Surrogate-model predictions

formula  space group  case  functional  remark  result
c-boron nitride  -  pair made of the vanadium interstitial and a native B interstitial  estimated DFT-HSE06  -  binding energy of the complex for Bᵢ• + vanadiumᵢ× -> (Bᵢ–vanadiumᵢ)• (energy cost of separating the pair) 3.04 eV
ZrO2  P42/nmc  +1 state of interstitial In atoms, tetragonal  ML-predicted r2SCAN  -  migration barrier 1.39 eV
3C-SiC  -  nearest-neighbor pair of a Ca_C substitution and B replacing a Si atom  ML-estimated HSE06  -  fixed-charge binding energy for B_Si(-1) + Ca_C(+2) → B_Si–Ca_C(+1) 3.17 eV
silicon  -  Au_Si-Pd_Si pair  surrogate HSE06  -  complex binding energy with E_F at the valence band's top 1.24 eV
zinc-blende GaAs  F-43m  Se on As's site next to Si on Ga's site  ML-estimated HSE06  -  neutral binding energy -0.1 eV
TaC  -  Y_Ta–V_Ta complex, rock-salt  surrogate r2SCAN  -  rate-limiting migration barrier 4.77 eV
molybdenite (MoS2)  P63/mmc  N on S's site next to a vacancy of S  ML-HSE06  -  binding energy (Fermi level at the conduction band's bottom) -0.1 eV
o-HfO2  Pca21  Sc on Hf's site next to Si on O's site  ML-estimated HSE06  -  binding energy of the neutral pair 2.78 eV
Y2O3  Ia-3  interstitial S diffusion, bixbyite, charge -2  ML-estimated HSE06  -  migration barrier 1.7 eV
θ-Al2O3  -  complex of B substituting for Al and a single I atom replacing O at nearest-neighbour separation  surrogate HSE06  -  pair binding energy at total charge +2 1.32 eV
zinc-blende CdTe  -  complex of strontium on the cadmium site and a Te_i interstitial  ML-estimated HSE06  shallow levels aren't counted  location of ε(+2/+1) above the valence band edge 0.18 eV
wurtzite GaN  -  Cl_N substitution next to Sc substituting for Ga  estimated HSE06  shallow levels aren't counted  transition level for +2/0 relative to the VBM 3.01 eV
HfZrO4  Pc  vacancy left by a missing Zr atom with substitutional Y on the Zr site as its nearest neighbour, an ordered alloy  ML-HSE06  -  binding energy of the -1 complex 0.38 eV
zinc-blende GaP  -  Mn on Ga's site next to interstitial F  estimated HSE06  -  pair binding energy (Mn_Ga(0) + F_i(-1) → Mn_Ga–F_i(-1)) 0.53 eV
ceria (CeO2)  Fm-3m  La at a site normally held by Ce and Si at a site normally held by Ce on neighbouring sites  ML-estimated HSE06  shallow levels aren't counted  distance of the +2/+1 level below the conduction band 3.06 eV
α-quartz SiO2  P3221  complex of Te substituting for O and an extra, interstitial O atom  ML-predicted HSE06  -  fixed-charge binding energy (q = 0) 2.91 eV
zinc-blende InP  -  Be_In-F_i pair  estimated HSE06  -  fixed-charge binding energy (q = -1) 0.41 eV
wurtzite AlN  P63mc  nearest-neighbour configuration of an interstitial Cl atom and one As atom in place of a host N atom  estimated HSE06  -  binding energy (positive if they attract) (As_N(0) + Cl_i(-1) → As_N–Cl_i(-1)) 0.35 eV
α-Ge  -  nearest-neighbour pair of a single Bi atom replacing Ge and a single Ge vacancy  ML-HSE06  shallow levels aren't counted  transition level below conduction band (-2/-3) 0.15 eV
Sc2O3  Ia-3  germanium migration by the interstitial mechanism, bixbyite, charge +2  estimated r2SCAN  -  migration barrier 1.69 eV
Y3Al5O12  -  substitutional Ga on the O sublattice diffusing with a O vacancy in charge state +1, garnet  ML-estimated r2SCAN  -  long-range migration barrier 2.93 eV
rhombohedral perovskite LaAlO3  -  nearest-neighbour configuration of the Co_i defect and Nb substituting for Al  surrogate HSE06  -  complex binding energy with E_F at the valence band's top -0.79 eV
anatase (TiO2)  -  1NN complex of the F_i defect with substitutional Al on the Ti site  ML-HSE06  -  charge-conserving binding energy for Al_Ti(-1) + F_i(-1) → Al_Ti–F_i(-2) 0.07 eV
orthorhombic Si2N2O  -  Al at a Si site next to As substituting for N  ML-predicted HSE06  -  E_B (neutral) 1.66 eV